# Properties predicted by machine learning for materials that may not exist (not first-principles results)

We ran ML-r2SCAN+rVV10 on LaK2Cl5 (Pnma, #62) (300 K) and found that its lattice thermal conductivity without isotope scattering is 0.7 W/(m·K).